Task: estimate the ML-r2SCAN result for BaRhPt (Imma) (remark: without LO-TO splitting).
Answer: highest phonon wavenumber at q = 0 (without LO–TO splitting) 198 cm^-1

Task: estimate the ML-r2SCAN result for Zr3Al4C6 (R-3m) (remark: without LO-TO splitting).
Answer: highest phonon wavenumber at q = 0 (without LO–TO splitting) 797 cm^-1

Q: What does ML-PBEsol give for BaSr2Si21N30 (P321) (remark: without LO-TO splitting)?
A: The highest phonon wavenumber at q = 0 (without LO–TO splitting) is 1157 cm^-1.

Q: What does ML-r2SCANh give for SrHfSiO5 (P1) (remark: without LO-TO splitting)?
A: The highest phonon wavenumber at q = 0 (without LO–TO splitting) is 1003 cm^-1.

Q: What does ML-r2SCAN give for Cu3PAu3S (Cm) (remark: without LO-TO splitting)?
A: The highest phonon wavenumber at q = 0 (without LO–TO splitting) is 407 cm^-1.

Q: What does ML-PBEsol+U give for GdYO2Se (P3m1) (remark: without LO-TO splitting)?
A: The highest phonon wavenumber at q = 0 (without LO–TO splitting) is 451 cm^-1.

Task: estimate the ML-r2SCAN result for AgAl4O5(OH)3 (Pm) (remark: without LO-TO splitting).
Answer: highest phonon wavenumber at q = 0 (without LO–TO splitting) 2691 cm^-1

Q: What does ML-r2SCAN give for CaMgCdF6 (P-1) (remark: without LO-TO splitting)?
A: The highest phonon wavenumber at q = 0 (without LO–TO splitting) is 503 cm^-1.

Task: estimate the ML-PBEsol+U result for Ag2NiF6 (P21/c) (remark: without LO-TO splitting).
Answer: highest phonon wavenumber at q = 0 (without LO–TO splitting) 485 cm^-1

Task: estimate the ML-r2SCAN+rVV10 result for Tl6Ti2O6Se (R3m) (remark: without LO-TO splitting).
Answer: highest phonon wavenumber at q = 0 (without LO–TO splitting) 758 cm^-1

Q: What does ML-r2SCAN give for Na4GeO3 (Cc) (remark: without LO-TO splitting)?
A: The highest phonon wavenumber at q = 0 (without LO–TO splitting) is 679 cm^-1.

Q: What does ML-r2SCAN+rVV10 give for Ag2CdSiTe2Se2 (Fmm2) (remark: without LO-TO splitting)?
A: The highest phonon wavenumber at q = 0 (without LO–TO splitting) is 378 cm^-1.

Q: What does ML-r2SCAN+rVV10 give for Ra2Sr3Ca4Te9 (Pmmn) (remark: without LO-TO splitting)?
A: The highest phonon wavenumber at q = 0 (without LO–TO splitting) is 195 cm^-1.

Task: estimate the ML-r2SCAN+rVV10 result for CaLaAuSe3 (Cmcm) (remark: without LO-TO splitting).
Answer: highest phonon wavenumber at q = 0 (without LO–TO splitting) 193 cm^-1

Task: estimate the ML-r2SCAN result for Hg2OCl2 (P21/c) (remark: without LO-TO splitting).
Answer: highest phonon wavenumber at q = 0 (without LO–TO splitting) 584 cm^-1

Task: estimate the ML-r2SCAN result for Y3InS (P-31m) (remark: without LO-TO splitting).
Answer: highest phonon wavenumber at q = 0 (without LO–TO splitting) 289 cm^-1

Q: What does ML-r2SCAN+U give for Ba2CaCuFe2F14 (C2/c) (remark: without LO-TO splitting)?
A: The highest phonon wavenumber at q = 0 (without LO–TO splitting) is 575 cm^-1.

Q: What does ML-r2SCAN+rVV10 give for CaLaAgSe3 (P63/m) (remark: without LO-TO splitting)?
A: The highest phonon wavenumber at q = 0 (without LO–TO splitting) is 201 cm^-1.

Task: estimate the ML-r2SCANh result for PbIn2O4 (Ama2) (remark: without LO-TO splitting).
Answer: highest phonon wavenumber at q = 0 (without LO–TO splitting) 656 cm^-1

Task: estimate the ML-r2SCAN result for C16H13ClO2 (P3112) (remark: without LO-TO splitting).
Answer: highest phonon wavenumber at q = 0 (without LO–TO splitting) 3136 cm^-1

Q: What does ML-HSEsol give for Rb4LiSn8TeN3Cl16 (P1) (remark: without LO-TO splitting)?
A: The highest phonon wavenumber at q = 0 (without LO–TO splitting) is 830 cm^-1.

Task: estimate the ML-r2SCANh result for Cs2AlGa6Sb3O4 (P21212) (remark: without LO-TO splitting).
Answer: highest phonon wavenumber at q = 0 (without LO–TO splitting) 758 cm^-1

Q: What does ML-r2SCAN give for BaSc4S8 (C2/m) (remark: without LO-TO splitting)?
A: The highest phonon wavenumber at q = 0 (without LO–TO splitting) is 385 cm^-1.

Q: What does ML-r2SCANh give for Cd2GeS4 (I-42m) (remark: without LO-TO splitting)?
A: The highest phonon wavenumber at q = 0 (without LO–TO splitting) is 387 cm^-1.

Task: estimate the ML-r2SCAN result for Sr6Mn(CN2)2N3 (P21212) (remark: without LO-TO splitting).
Answer: highest phonon wavenumber at q = 0 (without LO–TO splitting) 2096 cm^-1

Task: estimate the ML-r2SCAN+rVV10 result for MgBeTe2 (Pmc21) (remark: without LO-TO splitting).
Answer: highest phonon wavenumber at q = 0 (without LO–TO splitting) 457 cm^-1

Q: What does ML-r2SCAN give for Ba2PO3N (Pnma) (remark: without LO-TO splitting)?
A: The highest phonon wavenumber at q = 0 (without LO–TO splitting) is 1090 cm^-1.

Q: What does ML-r2SCAN give for Rb2Gd6MgAl4Ge20 (P-4m2) (remark: without LO-TO splitting)?
A: The highest phonon wavenumber at q = 0 (without LO–TO splitting) is 332 cm^-1.

Q: What does ML-r2SCAN+U give for ZnCo4O8 (C2/m) (remark: without LO-TO splitting)?
A: The highest phonon wavenumber at q = 0 (without LO–TO splitting) is 672 cm^-1.

Q: What does ML-r2SCAN give for NaTaWO6 (P4/mbm) (remark: without LO-TO splitting)?
A: The highest phonon wavenumber at q = 0 (without LO–TO splitting) is 983 cm^-1.

Task: estimate the ML-r2SCAN result for Ga4GeSb2Te (P212121) (remark: without LO-TO splitting).
Answer: highest phonon wavenumber at q = 0 (without LO–TO splitting) 265 cm^-1

Q: What does ML-r2SCAN+rVV10 give for Sr7PbS8 (P4/mmm) (remark: without LO-TO splitting)?
A: The highest phonon wavenumber at q = 0 (without LO–TO splitting) is 240 cm^-1.